Surrogate-model predictions

The Mg-S pair (MgSn–SO) in rutile tin(IV) oxide was studied in estimated HSE06 (remark: shallow levels aren't counted), where its (+5/+4) thermodynamic transition level above the valence band edge equals 0.51 eV.
The vacancy-N pair (V_Ga–N_i) in wurtzite gallium mononitride was studied in ML-HSE06 (remark: shallow levels aren't counted), where its (+2/+1) thermodynamic transition level above the valence band edge equals 0.73 eV.
Within ML-predicted HSE06, Be on Ge's site next to P on Ge's site in α-quartz GeO2 (P3121) (remark: shallow levels aren't counted) is found to have an acceptor ionization energy (0/−1) of 2.25 eV.
Within estimated HSE06, As on P's site next to Mg on Ga's site in zinc-blende GaP (F-43m) is found to have a pair binding energy (neutral pair from neutral constituents, energy cost of separating the pair) of 0.14 eV.
The Br-Y pair (BrO–YIn) in bixbyite diindium trioxide was studied in ML-HSE06 (remark: shallow levels aren't counted), where its (+3/+1) thermodynamic transition level above the valence band edge equals 0.41 eV.
Within ML-HSE06, the S-C pair (S_As–C_i) in cubic boron monoarsenide (F-43m) (remark: shallow levels aren't counted) is found to have a (+1/−1) thermodynamic transition level above the valence band edge of 1.49 eV.
The Zn-H pair (Zn_Sc–H_i) in C-type scandium sesquioxide was studied in ML-HSE06, where its pair binding energy (Zn_Sc′ + H_i^• ⇌ (Zn_Sc–H_i)^×, energy cost of separating the pair) equals 0.77 eV.
The Mo-Sn pair (MoAl–SnAl) in 2H-aluminium nitride was studied in ML-predicted HSE06 (remark: shallow levels aren't counted), where its (+3/+2) thermodynamic transition level above the valence band edge equals 1.37 eV.
Within estimated HSE06, the Ga-P pair (GaAl–PO) in corundum (aluminum(III) oxide) (remark: shallow levels aren't counted) is found to have an acceptor ionization energy (0/−1) of 3.54 eV.
Bi migration by the vacancy mechanism in SiC (P63mc) (4H, on C's site, paired with a vacancy of C, charge -1) was studied in ML-HSE06, where its migration barrier equals 5.13 eV.
Within ML-estimated HSE06, the K-K pair (K_i–K_i) in monoclinic hafnium(IV) oxide is found to have a pair binding energy (Fermi energy at the conduction band edge, energy cost of separating the pair) of 0.29 eV.
The Be-W pair (BeZr–WZr) in ordered Hf0.5Zr0.5O2 (Pc) (alloy with ordered site occupancy) was studied in estimated HSE06 (remark: shallow levels aren't counted), where its (−4/−5) thermodynamic transition level above the valence band edge equals 5.28 eV.
Within surrogate HSE06, the Si-Cu pair (Si_Ga–Cu_i) in beta-gallium sesquioxide is found to have a pair binding energy (Si_Ga^• + Cu_i′ ⇌ (Si_Ga–Cu_i)^×, energy cost of separating the pair) of 0.66 eV.
The Mo-O pair (Mo_Zr–O_i) in monoclinic zirconium(IV) oxide was studied in ML-predicted HSE06, where its pair binding energy (neutral pair from neutral constituents, energy cost of separating the pair) equals 2.17 eV.
The Ag-vacancy pair (AgSi–VSi) in diamond cubic elemental silicon (Fd-3m) was studied in ML-predicted HSE06 (remark: shallow levels aren't counted), where its (+1/0) thermodynamic transition level above the valence band edge equals 0.14 eV.
The Se-Y pair (SeO–YZn) in B4 zinc monoxide was studied in surrogate HSE06, where its pair binding energy (Fermi energy at the valence band edge, energy cost of separating the pair) equals -0.51 eV.